{"compound": "tetragonal La8 Sb5 Sn1", "space_group": "I-4", "system": "(110) slab", "method": "ML-BEEF-vdW, on RPBE's structures", "ΔE_ads of H* (DFT, BEEF-vdW) [eV]": -0.81}
{"compound": "Zr3SnC", "space_group": "Cmcm", "system": "(310) surface", "method": "an ML model of the study of adsorption in HSE06+D4 (starting from r²SCAN+rVV10's structures)", "E_ads(O) from HSE06+D4 [eV]": -3.20}
{"compound": "trigonal Mg2 Sc7", "space_group": "P-31m", "system": "(11-21) slab", "method": "an ML model of the study of adsorption in HSE06 (starting from r²SCAN's structures)", "hydrogen adsorption energy calculated with the HSE06 hybrid functional [eV]": -1.28}
{"compound": "orthorhombic B1 Bi1 Mn1 Y2", "space_group": "Cmm2", "system": "(010) slab", "method": "an ML model of the study of adsorption in HSE06 (starting from r²SCAN's structures)", "CO adsorption energy (HSE06) [eV]": -1.78}
{"compound": "tetragonal Cr2 Tb1 V2", "space_group": "I4/mmm", "system": "(001) slab", "method": "ML-RPBE", "E_ads(N) from RPBE [eV]": -2.09}
{"compound": "monoclinic Sb1 Se1 Te1", "space_group": "C2/m", "system": "(20-1) slab", "method": "an ML model of the study of adsorption in HSE06 (starting from r²SCAN's structures)", "CO adsorption energy (HSE06) [eV]": -0.03}
{"compound": "Ge4As6Se3", "space_group": "R3m", "system": "(01-12) surface", "method": "ML-DFT-r2SCAN", "r²SCAN adsorption energy of H [eV]": -0.22}
{"compound": "La3In", "space_group": "I4/mmm", "system": "(103) surface", "method": "ML-RPBE", "E_ads(H) from RPBE [eV]": -0.69}
{"compound": "Pb3CdRu4O14", "space_group": "R-3m", "system": "(01-12) surface", "method": "an ML model of the study of adsorption in HSE06+D4 (starting from r²SCAN's structures)", "E_ads(O) from HSE06+D4 [eV]": 1.99}
{"compound": "tetragonal Ge1 Mn2 V1", "space_group": "P42/mnm", "system": "(101) slab", "method": "ML-RPBE", "E_ads(N) from RPBE [eV]": -1.42}
{"compound": "monoclinic Ba4 P1 Pt1", "space_group": "P2/m", "system": "(101) slab", "method": "ML-DFT-r2SCAN", "r²SCAN adsorption energy of F [eV]": -3.01}
{"compound": "monoclinic Be1 Dy1 Ru1 Si1", "space_group": "P21/m", "system": "(10-1) slab", "method": "ML-RPBE", "E_ads(C) from RPBE [eV]": 1.95}
{"compound": "cubic Bi1 Pt8", "space_group": "Fd-3m", "system": "(100) slab", "method": "ML-BEEF-vdW, on RPBE's structures", "adsorption energy ΔE_ads of OOH calculated with the BEEF-vdW functional [eV]": 3.74}
{"compound": "orthorhombic Mn1 Na2 S6 Sn2", "space_group": "Pccn", "system": "(013) slab", "method": "ML-RPBE", "E_ads(O) from RPBE [eV]": 1.33}
{"compound": "orthorhombic As1 La2 Ni8", "space_group": "Amm2", "system": "(010) slab", "method": "ML-RPBE", "E_ads(O) from RPBE [eV]": -1.54}
{"compound": "Hf3AlAs", "space_group": "Cmcm", "system": "(130) surface", "method": "ML-RPBE", "energy of adsorption of CO (GGA-RPBE) [eV]": -2.31}
{"compound": "TiTa6Ir3", "space_group": "P21/m", "system": "(10-2) surface", "method": "an ML model of the study of adsorption in HSE06 (starting from r²SCAN's structures)", "hydrogen adsorption energy calculated with the HSE06 hybrid functional [eV]": -1.19}
{"compound": "monoclinic In3 S5 Tl1", "space_group": "P21/m", "system": "(101) slab", "method": "an ML model of the study of adsorption in HSE06+D4 (starting from r²SCAN's structures)", "adsorption energy E_ads of H2O calculated using HSE06 with the D4 dispersion correction [eV]": -0.71}
{"compound": "tetragonal B1 Ir1 Ni5", "space_group": "P4/mmm", "system": "(210) slab", "method": "ML-RPBE", "E_ads(Cl) from RPBE [eV]": -1.15}
{"compound": "cubic N4 Nb3 Ti1", "space_group": "Pm-3m", "system": "(211) slab", "method": "an ML model of the study of adsorption in HSE06 (starting from r²SCAN's structures)", "sulfur adsorption energy calculated with the HSE06 hybrid functional [eV]": -2.10}
{"compound": "monoclinic Ir3 Ni4 Zn1", "space_group": "C2", "system": "(11-1) slab", "method": "ML-RPBE", "E_ads(O) from RPBE [eV]": 0.31}
{"compound": "Y8Ni6Te3", "space_group": "Pm-3n", "system": "(211) surface", "method": "an ML model of the study of adsorption in HSE06+D4 (starting from r²SCAN's structures)", "E_ads(N) from HSE06+D4 [eV]": -2.37}
{"compound": "tetragonal Rh3 Se1 V2", "space_group": "P4/mmm", "system": "(100) slab", "method": "ML-DFT-r2SCAN", "r²SCAN adsorption energy of H [eV]": -0.83}
{"compound": "cubic Au1 Mn1 Ni1", "space_group": "F-43m", "system": "(110) slab", "method": "ML-DFT-r2SCAN", "r²SCAN adsorption energy of S [eV]": -2.06}
{"compound": "trigonal Ag1 Ga1 Mg2 Pd4", "space_group": "P-3m1", "system": "(10-10) slab", "method": "ML-DFT-r2SCAN", "r²SCAN adsorption energy of O [eV]": 0.24}
{"compound": "orthorhombic As2 B2 La1", "space_group": "Fddd", "system": "(111) slab", "method": "ML-DFT-r2SCAN", "r²SCAN adsorption energy of H [eV]": -0.41}
{"compound": "orthorhombic C2 La1 V4", "space_group": "Cmcm", "system": "(001) slab", "method": "an ML model of the study of adsorption in HSE06+D4 (starting from r²SCAN's structures)", "adsorption energy E_ads of H2O calculated using HSE06 with the D4 dispersion correction [eV]": -1.20}
{"compound": "triclinic Ca3 Cr2 O7", "space_group": "P-1", "system": "(1-11) slab", "method": "an ML model of the study of adsorption in HSE06+D4 (starting from r²SCAN+rVV10's structures)", "E_ads(O) from HSE06+D4 [eV]": 1.66}
{"compound": "monoclinic Se3 Zr2", "space_group": "Cc", "system": "(001) slab", "method": "ML-RPBE", "E_ads(S) from RPBE [eV]": -1.64}
{"compound": "Zr4C3", "space_group": "Cmmm", "system": "(201) surface", "method": "ML-RPBE", "E_ads(N) from RPBE [eV]": -2.96}
{"compound": "trigonal Cu1 In1 Pt4", "space_group": "P3m1", "system": "(0001) slab", "method": "ML-RPBE", "E_ads(H) from RPBE [eV]": -0.25}
{"compound": "triclinic Hf2 O6 Th1", "space_group": "P-1", "system": "(001) slab", "method": "an ML model of the study of adsorption in HSE06+D4 (starting from r²SCAN's structures)", "adsorption energy E_ads of CO calculated using HSE06 with the D4 dispersion correction [eV]": -0.25}